Approximate values from a learned model.

We ran ML-r2SCAN meta-GGA on a neutral O vacancy in RuMnTiZr₃O (space group F-43m) (oxygen chemical potential at its upper limit) and found that its ΔEf is 6.23 eV.
When Zn₂KRbSb₂ (space group P-1) is calculated with ML-r2SCAN+rVV10, the G-modulus is 16.1 GPa.